Estimates for ideal, clean interfaces

With ML-estimated r2SCAN+rVV10, we obtain for ZrSi(010) on a Cs<sub>2</sub>O(0001) substrate (remark: this method failed a lab check: work of separation) a separation work of 0.55 J m⁻². With ML-estimated r2SCAN+rVV10, we obtain for YSi(111) on a Zr<sub>3</sub>O(10-11) substrate a separation work of 2.37 J m⁻². Calculations on WSi<sub>2</sub>(110) on a Hf<sub>2</sub>S(0001) substrate with ML-estimated r2SCAN+rVV10 yield a separation work of 4.34 J m⁻². Calculations on IrGe<sub>4</sub>(10-11) on a CoSi(100) substrate with ML-estimated r2SCAN+rVV10 yield a separation work of 2.41 J m⁻². Calculations on Immm RbO(011) on R-3m SnSb2Te4(0001) with ML-estimated r2SCAN+rVV10 yield a separation work of 0.33 J m⁻². Calculations on Ac(100) on a KMgF<sub>3</sub>(100) substrate with ML-estimated r2SCAN+rVV10 (remark: this method failed a lab check: work of separation) yield a separation work of 0.68 J m⁻². Calculations on BaBr<sub>2</sub>(100) on a Bi<sub>2</sub>MgO<sub>6</sub>(100) substrate with ML-estimated r2SCAN+rVV10 yield a separation work of 0.71 J m⁻². Calculations on Ir<sub>4</sub>Si<sub>5</sub>(001) on a KMgH<sub>3</sub>(110) substrate with ML-estimated r2SCAN+rVV10 (remark: this method failed a lab check: work of separation) yield a separation work of 1.51 J m⁻². With ML-estimated r2SCAN+rVV10, we obtain for Ta(110) on a GeSb<sub>2</sub>Te<sub>4</sub>(0001) substrate (remark: this method failed a lab check: work of separation) a separation work of 2.42 J m⁻². Calculations on P63/mmc Tl(0001) on Pm-3m ScRh3(111) with ML-estimated r2SCAN+rVV10 yield a separation work of 2.21 J m⁻². Calculations on Pr(0001) on a Ta(110) substrate with ML-estimated r2SCAN+rVV10 yield a separation work of 2.88 J m⁻². With ML-estimated r2SCAN+rVV10, we obtain for ZnCl<sub>2</sub>(100) on a CaCrO<sub>4</sub>(100) substrate a separation work of 0.76 J m⁻². With ML-estimated r2SCAN+rVV10, we obtain for HoRh(110) on an Au(100) substrate a separation work of 2.94 J m⁻². With ML-estimated r2SCAN+rVV10, we obtain for Ta<sub>5</sub>B<sub>6</sub>(010) on a Ga(001) substrate a separation work of 2.67 J m⁻². Calculations on TiGe<sub>2</sub>(111) on a CdTe(110) substrate with ML-estimated r2SCAN+rVV10 (remark: this method failed a lab check: work of separation) yield a separation work of 0.46 J m⁻². Calculations on AuSn<sub>4</sub>(010) on a ZrRh<sub>3</sub>(111) substrate with ML-estimated r2SCAN+rVV10 yield a separation work of 2.9 J m⁻².